Machine-learning estimates for possibly hypothetical materials (not first-principles results).

We ran ML-HSE06 + SOC on the interface of Zn0.75Mg0.25O with In0.1875Al0.5Ga0.3125N grown on Al0.5Ga0.5N(10−10) and found that its estimated band gap of In0.1875Al0.5Ga0.3125N is 3.19 eV.
When Cd0.125Mg0.875Se/InAs0.8125P0.1875 on GaP(001) is calculated with ML-HSE06 + SOC, the estimated band gap of InAs0.8125P0.1875 is 0.497 eV.
When In0.3125Al0.6875P/ZnSe0.875Te0.125 on In0.125Ga0.875As(110) is calculated with ML-HSE06 + SOC, the estimated band gap of ZnSe0.875Te0.125 is 2.07 eV.
When the interface of Ga0.4375In0.5625P with Al0.375In0.625P grown on GaAs(001) is calculated with ML-HSE06 + SOC, the estimated band gap of In0.625Al0.375P is 2.19 eV.
When the interface of Sn0.125Ge0.875 with Ge0.71875Si0.28125 grown on Si0.5Ge0.5(110) is calculated with ML-HSE06 + SOC, the estimated band gap of Si0.28125Ge0.71875 is 0.79 eV.
We ran ML-HSE06 + SOC on CdTe/Zn0.3125Mg0.6875Te on MgSe0.1875Te0.8125(110) and found that its estimated band gap of Zn0.3125Mg0.6875Te is 2.53 eV.
When the interface of In0.1875Al0.8125As0.9375P0.0625 with Cd0.5Zn0.5Se grown on InP(001) is calculated with ML-HSE06 + SOC, the estimated band gap of Zn0.5Cd0.5Se is 1.72 eV.
We ran ML-HSE06 + SOC on the interface of AlP0.0625As0.9375 with GaAs grown on InAs(110) and found that its estimated band gap of GaAs is 0.243 eV.
When the interface of CdSe0.1875S0.8125 with Ge grown on In0.25Ga0.75As(001) is calculated with ML-HSE06 + SOC, the estimated band gap of Ge is 0.525 eV.
When the interface of GaSb0.1875As0.8125 with AlAs grown on AlP0.75Sb0.25(001) is calculated with ML-HSE06 + SOC, the estimated band gap of AlAs is 1.97 eV.
When the interface of AlSb with In0.6875Al0.3125As0.625P0.375 grown on GaSb(001) is calculated with ML-HSE06 + SOC, the estimated band gap of In0.6875Al0.3125As0.625P0.375 is 0.87 eV.
When In0.375Ga0.625As0.375Sb0.625/Al0.0625Ga0.9375Sb on InP(001) is calculated with ML-HSE06 + SOC, the estimated band gap of Al0.0625Ga0.9375Sb is 0.69 eV.